orthorhombic Ce3As2S(110) surface (Immm, No. 71) by an ML model of the study of adsorption in HSE06+D4 (starting from r2SCAN's structures) → adsorption energy of H by HSE06+D4 -0.11 eV